Estimates, from a fitted model

# ML-estimated highest zone-centre phonon frequency [cm⁻¹]; ML-estimated rigidity [GPa]; ML-estimated energy of formation [eV/atom]; ML-estimated T_m [K]
CrSbPO7: 1140 49 -2.1 1400
Ca6Te11Pb2O30: 758 22 -1.8 1100
Sr3Co1.04Ir0.96O6 (R-3c, No. 167): 643 49 -2.3 1600
Pt0.99Mn0.01Se2: 230 29 -0.36 1300
Ni0.56Cu0.44Fe2O4: 685 60 -1.5 1600
Ti4AlBi3: 339 46 -0.38 1500
CsMgF3 (P63/mmc, No. 194): 509 22 -3.5 1100
InSbO4: 804 90 -1.8 1900
Ga2Bi6Te9Se3: 177 18 -0.31 850
FeSc3B3: 681 100 -0.69 1900
CaH2MoO5: 2148 25 -2.1 1000
KCuBr3: 226 6.8 -1.1 670
LaCd3Sb3: 164 22 -0.46 1100
NaEuW2O8: 931 46 -2.7 1500
Ba2LaAlCu2O7: 695 64 -2.6 1800
Mo0.8Fe0.2: 285 100 0.05 2000